1. ErAgP₂Se₆(0001) in P3̄1c, trigonal: ML-r2SCAN+rVV10 (remark: 4f levels left out) ionization potential (IP) 6.0 eV
2. Ta₃I₄Br₃Cl₂O₃(100) in C2, monoclinic: ML-r2SCAN+rVV10 ionization potential (IP) 6.5 eV
3. CsRb3PoO5 in P3m1, (0001) surface: ML-r2SCAN ionization potential (IP) 3.1 eV
4. CaAlMgTaO₆(001) in P2₁, monoclinic: ML-r2SCAN ionization potential (IP) 5.7 eV
5. Rh2(SeO3)3 in P63/m, (11-20) surface: ML-r2SCAN ionization potential (IP) 6.0 eV
6. Y5TaMo2O16 in P2/c, (010) surface: ML-r2SCAN ionization potential (IP) 6.9 eV
7. CuTiO3 in Pmma, (001) surface: ML-r2SCAN+U+rVV10 ionization potential (IP) 7.1 eV
8. strontium tin phosphide Sr₅Sn₂P₆ in Pnna, orthorhombic, (001) surface plane: ML-r2SCAN ionization potential (IP) 2.9 eV
9. InVSbF₆(112̄1) in P3, trigonal: ML-r2SCAN+rVV10 ionization potential (IP) 4.1 eV
10. CaNdGaO4 in I4mm, (110) surface: ML-r2SCAN+rVV10 (remark: 4f levels left out) ionization potential (IP) 6.2 eV
11. magnesium beryllium oxide MgBe₂O₃ in Imm2, orthorhombic, (114) surface plane: ML-r2SCAN ionization potential (IP) 6.2 eV
12. Ba4Zr4Te2P2O21 in Pmm2, (001) surface: ML-r2SCAN ionization potential (IP) 5.4 eV
13. BaMg5Sb4 in P-3m1, (0001) surface: ML-r2SCAN+rVV10 ionization potential (IP) 4.2 eV
14. Al₈O₇Cl₈(012) in P2₁/m, monoclinic: ML-r2SCAN+rVV10 ionization potential (IP) 5.9 eV
15. YMoN3 in C2/c, (100) surface: ML-r2SCAN ionization potential (IP) 5.3 eV
16. PbGeO₃(101̄1) in R3̄, rhombohedral: ML-r2SCAN ionization potential (IP) 6.1 eV